crystal & symmetry & functional & remark & result \\
\hline
Ge-Te-Y-Se glass (25 at.% Te, 22 at.% Y and 11 at.% Se, balance Ge) & - & ML-r2SCAN+rVV10 & a learned potential made the glass & mean coordination number ⟨r⟩ 4.4 \\
Hf(OH)I & P4mm & ML-r2SCAN+rVV10 shifted to the HSE06 gap & - & ordinary refractive index at 589 nm 2.46 \\